Estimates for ideal, clean interfaces

formula; theory; remark; work of separation [J/m²]
Li2PdO2(001) (Immm) covered by Rb2O(100) (Fm-3m); ML-estimated r2SCAN+rVV10; -; 0.36
PbSe(100) (Fm-3m) covered by Th(111) (Fm-3m); ML-estimated r2SCAN+rVV10; this method failed a lab check: work of separation; 1.93
KBr(110) (Fm-3m) covered by YVO4(100) (I41/amd); ML-estimated r2SCAN+rVV10; -; 0.68
CuAu3(110) (Pm-3m) covered by Zr5Al3C(10-10) (P63/mcm); ML-estimated r2SCAN+rVV10; -; 3.51
I4mm Pb2ZrTiO6(110) [perovskite (100)] on I-4 Cu2ZnSnSe4(100); ML-estimated r2SCAN+rVV10; -; 0.45
Fd-3m NdMg2(111) on P-4m2 AlInAs2(100) [zincblende (110)]; ML-estimated r2SCAN+rVV10; this method failed a lab check: work of separation; 1.89
Fm-3m LaH2(111) on Cmcm BaCu4S3(010); ML-estimated r2SCAN+rVV10; this method failed a lab check: work of separation; 1.07
Ti5Te4(110) (I4/m) covered by Re(10-10) (P63/mmc); ML-estimated r2SCAN+rVV10; -; 2.03
TaB(010) (Cmcm) covered by CoGe2(110) (Cmce); ML-estimated r2SCAN+rVV10; -; 4.72
Bi2TeO6(010) (Cmce) covered by BiGaO3(001) (Pcca); ML-estimated r2SCAN+rVV10; -; 1.58
Ba2ZnAs2(010) (Ibam) covered by YOF(0001) (R-3m); ML-estimated r2SCAN+rVV10; -; 0.35
PrMg2(100) (Fd-3m) covered by AuZn(100) (Pm-3m); ML-estimated r2SCAN+rVV10; -; 2.83